Estimated by a model fitted to DFT

ML-estimated hybrid DFT (HSE06) run on wurtzite AlN in P63mc, In on Al's site next to O on N's site finished: Eb (positive if bound) for In(Al)[0] + O(N)[+] -> (In(Al)–O(N))[+] = 0.15 eV
ML-estimated hybrid DFT (HSE06) run on anatase (TiO2), carbon atom occupying an oxygen lattice site next to a fluorine interstitial defect finished: Eb (positive if bound) for C(O)[4+] + F(i)[-] -> (C(O)–F(i))[3+] = 1.09 eV
ML-hybrid DFT (HSE06) run on GaSb, tellurium atom occupying an antimony lattice site next to a carbon interstitial defect finished: Eb (positive if bound) for Te(Sb)[+] + C(i)[0] -> (Te(Sb)–C(i))[+] = 0.4 eV
surrogate hybrid DFT (HSE06) run on zinc-blende ZnSe in F-43m, Be on Zn's site next to a vacancy of Se finished: Eb (positive if bound) for Be(Zn)[0] + V(Se)[2+] -> (Be(Zn)–V(Se))[2+] = 0.2 eV
ML-estimated hybrid DFT (HSE06) run on cubic Cu2O in Pn-3m, fluorine atom occupying an oxygen lattice site next to a potassium interstitial defect (remark: shallow levels aren't counted) finished: trap level Et − Ev (+/0) = 0.31 eV
estimated hybrid DFT (HSE06) run on alpha-quartz SiO2, beryllium atom occupying a silicon lattice site next to a tin atom occupying a silicon lattice site (remark: shallow levels aren't counted) finished: trap level Et − Ev (-/2-) = 3.13 eV
ML-predicted hybrid DFT (HSE06) run on GaN, potassium atom occupying a gallium lattice site next to a silicon atom occupying a gallium lattice site finished: Eb (positive if bound) for K(Ga)[+] + Si(Ga)[+] -> (K(Ga)–Si(Ga))[2+] = 0.28 eV
estimated hybrid DFT (HSE06) run on sapphire (Al2O3), zinc atom occupying an aluminum lattice site next to a native oxygen interstitial finished: Eb (positive if bound) for Zn(Al)[+] + O(i)[+] -> (Zn(Al)–O(i))[2+] = 0.37 eV
surrogate hybrid DFT (HSE06) run on 4H-SiC, interstitial manganese diffusion, 1+ charge state finished: migration barrier = 3.35 eV
estimated DFT (r2SCAN) run on tetragonal SnO, interstitial hafnium diffusion, 1+ charge state finished: migration barrier = 1.33 eV
ML-predicted hybrid DFT (HSE06) run on CuAu-I ordered In0.5Ga0.5As in P-4m2, molybdenum atom occupying an indium lattice site next to a hydrogen interstitial defect, ordered alloy finished: Eb (positive if bound) for Mo(In)[0] + H(i)[+] -> (Mo(In)–H(i))[+] = 0.28 eV
surrogate hybrid DFT (HSE06) run on m-ZrO2, magnesium atom occupying a zirconium lattice site next to a native oxygen interstitial (remark: shallow levels aren't counted) finished: donor ionization energy (+/0) = 4.21 eV